Machine-learning estimates, not calculations

crystal & method & remark & work of separation [J/m²] \\
\hline
Immm CsO(010) deposited on P$\bar{3}$m1 HfSe$_{2}$(0001) & ML-predicted r2SCAN+rVV10 & - & 0.45 \\
P4$_{2}$/mnm Ti$_{2}$N(111) deposited on C2/m Zn$_{2}$V$_{2}$O$_{7}$(021) & ML-predicted r2SCAN+rVV10 & this method failed a lab check: work of separation & 3.56 \\